Surrogate-model predictions

HfO2 (space group Pca21), W_Hf substitution next to a V_Hf vacancy by surrogate HSE06 → binding energy (attraction positive) for W_Hf(+2) + v_Hf(-2) → W_Hf–v_Hf(0) 1.17 eV
4H-SiC, substitutional N on the C sublattice next to Zr in place of one C atom by surrogate HSE06 (remark: shallow levels aren't counted) → (+3/+2) level measured from the valence band maximum 0.42 eV
2H-WSe2 (space group P63/mmc), C_Se-Zn_W complex by estimated HSE06 → binding energy of the -1 complex 0.48 eV
zircon, ZrSiO4, Na on Si's site next to Ti on Si's site by ML-predicted HSE06 (remark: shallow levels aren't counted) → +2/+1 level, VBM-referenced 0.18 eV